Machine-learning estimates for possibly hypothetical materials

| Crystal | Space group | Case | Theory | Remark | Result |
|---|---|---|---|---|---|
| a-GeSeS (atomic ratio Ge:Se:S = 34:24:42) | - | - | ML-r2SCAN+rVV10 | a learned potential made the glass | density 3.26 g/cm³ |
| ordered GeSe$_{0.5}$S$_{1.5}$ | Cm, No. 8 | - | ML-HSE06 hybrid DFT | - | electronic permittivity 4.51 |
| Mn5Al3 | P4/ncc | (101) surface | ML-r2SCAN meta-GGA | - | work function 4.16 eV |
| Rb$_{2}$V$_{3}$O$_{9}$(100) slab | P2$_{1}$, No. 4 | from the bulk band edges | ML-r2SCAN meta-GGA | - | ionization energy 6.24 eV |